At the ML-r²SCAN+rVV10 level, AlFe3NiPb3F28 [C2/c] shows a hole effective mass of 7.7 m0.

At the ML-r²SCAN+rVV10, averaged at 300 K level, GaPdO3 [P2_1] shows a direction-averaged hole mass of 3.9 m0.